crystal	space group	method	result
O1 Te1 Zr1	P4/nmm	ML-hybrid DFT (HSE06)	electronic permittivity 9.4
Na3 Ni1 O2	P4_2/mnm	ML-r2SCAN and HSE06	electronic permittivity 3.05
Cu1 In2 Na1 Te4	I-42m	ML-DFT (r2SCAN)	electronic permittivity by r2SCAN 9.1
Cd1 K4 O12 Pu3	Im-3m	ML-r2SCAN+U and HSE06	electronic permittivity 4.73